Estimated by a model fitted to DFT

A missing lanthanum atom paired with a nickel atom at an interstitial site in hexagonal La2O3 [P-3m1] was studied in ML-predicted HSE06, where its pair binding energy (v_La(-3) + Ni_i(0) → v_La–Ni_i(-3)) equals 1.2 eV. Within ML-HSE06, a complex of the C interstitial and the Sn-on-Ge substitution at nearest-neighbour separation in germanium is found to have a binding energy (positive if they attract) (Sn_Ge(0) + C_i(+1) → Sn_Ge–C_i(+1)) of 0.22 eV. Aluminum in place of one molybdenum atom paired with carbon at a sulfur site in bulk 2H-MoS2 was studied in ML-HSE06, where its binding energy for Al_Mo(-2) + C_S(0) → Al_Mo–C_S(-2) equals 0.46 eV. Within ML-predicted HSE06, a complex of scandium in place of one zirconium atom and an extra, interstitial oxygen atom in monoclinic ZrO2 is found to have a binding energy (positive if they attract) (Sc_Zr(-1) + O_i(+2) → Sc_Zr–O_i(+1)) of 0.83 eV. Within estimated HSE06, the P_Si-Te_Si complex in 4H-SiC [P63mc] is found to have a binding energy (positive if they attract) (P_Si(+1) + Te_Si(+1) → P_Si–Te_Si(+2)) of -0.32 eV. Within ML-HSE06, a nearest-neighbor pair of substitutional Sn on the Al sublattice and a Li_Al substitution in wurtzite AlN is found to have a complex binding energy, Li_Al(-2) + Sn_Al(+1) → Li_Al–Sn_Al(-1) of 1.21 eV. Within ML-estimated HSE06, scandium replacing a gallium atom next to zirconium replacing a gallium atom in hexagonal GaN is found to have a binding energy (positive if they attract) (Sc_Ga(0) + Zr_Ga(+1) → Sc_Ga–Zr_Ga(+1)) of 0.09 eV. P on O's site next to interstitial F in θ-Al2O3 was studied in surrogate HSE06, where its reaction energy gain for P_O(+3) + F_i(+1) → P_O–F_i(+4) equals 3.42 eV. An O interstitial beside C substituting for Zn in zinc-blende ZnTe was studied in ML-predicted HSE06, where its energy lowering upon pairing, C_Zn(0) + O_i(0) → C_Zn–O_i(0) equals 0.72 eV. Al at a site normally held by Si in the first coordination shell of Ga occupying one O site in alpha-quartz SiO2 [P3221] was studied in surrogate HSE06, where its pair binding energy at total charge +4 equals 4.32 eV. Zn on Si's site next to interstitial Cl in diamond cubic Si [Fd-3m] was studied in ML-estimated HSE06, where its fixed-charge binding energy for Zn_Si(0) + Cl_i(+1) → Zn_Si–Cl_i(+1) equals 1.24 eV. Ta on Sr's site next to interstitial Na in tetragonal SrTiO3 was studied in estimated HSE06, where its complex binding energy with E_F at the conduction band's bottom equals 0.12 eV. Within estimated HSE06, the Sb_Y-Zr_Y pair in cubic Y2O3 [Ia-3] is found to have a binding energy for all-neutral constituents of 0.78 eV. B at a site normally held by N immediately neighbouring I occupying one N site in hexagonal BN was studied in ML-estimated HSE06, where its association energy for B_N(-1) + I_N(0) → B_N–I_N(-1) equals 1.73 eV. Within estimated HSE06, the nearest-neighbour pair of the Sr_Ga substitutional defect and an interstitial Co atom in beta-Ga2O3 [C2/m] is found to have an equilibrium binding energy at the conduction band's bottom of 0.53 eV. A complex of Sn occupying one Si site and an interstitial Li atom at nearest-neighbour separation in zircon (ZrSiO4) was studied in estimated HSE06, where its binding energy associated with Sn_Si(0) + Li_i(+1) → Sn_Si–Li_i(+1) equals 0.19 eV. The nearest-neighbour configuration of one Ca atom in place of a host Ga atom and Sb at an interstitial site in zinc-blende GaSb was studied in ML-estimated HSE06, where its fixed-charge binding energy (q = 0) equals 0.54 eV. Within ML-HSE06, the 1NN complex of Ag on the Ge sublattice with Sc substituting for Si in zinc-blende SiGe (an ordered alloy) is found to have a complex binding energy, Ag_Ge(0) + Sc_Si(-1) → Ag_Ge–Sc_Si(-1) of 0.56 eV. A nearest-neighbor pair of an extra, interstitial H atom and Mn substituting for In in ZB InP was studied in surrogate HSE06, where its Fermi-level-dependent binding energy at mid-gap equals 0.85 eV. Ag substituting for Hf next to N at an O site in polar orthorhombic HfO2 was studied in estimated HSE06, where its complex binding energy with E_F at the host's own trapped hole's level equals 2.15 eV. Within ML-predicted HSE06, Nb at a Be site beside Ca at a Be site in wurtzite BeO is found to have a fixed-charge binding energy for Ca_Be(0) + Nb_Be(+3) → Ca_Be–Nb_Be(+3) of 0.17 eV. Interstitial Cu immediately neighbouring the F_S substitutional defect in bulk 2H-WS2 was studied in ML-estimated HSE06, where its binding energy (positive if they attract) (between neutral defects) equals 1.03 eV. Within surrogate HSE06, the nearest-neighbour configuration of substitutional O on the N site and a single Y atom replacing Si in Si2N2O [Cmc21] is found to have a binding energy of the -2 complex of 0.43 eV. Within ML-estimated HSE06, Mg on Zn's site next to Y on Zn's site in InGaZnO4 [P2/m] (an ordered alloy) is found to have a pair binding energy for a Fermi level at mid-gap of 0.05 eV.